Task: estimate the ML-r2SCAN+rVV10 with HSE06 band edges result for NiAl(110) on MgWO4(−111) (wolframite structure).
Answer: Schottky barrier height for electrons 0.67 eV

Q: What does ML-r2SCAN+rVV10 with HSE06 band edges give for the Pb(111)/antifluorite-structured Li2O(111) interface?
A: The Schottky barrier height for electrons is 4.98 eV.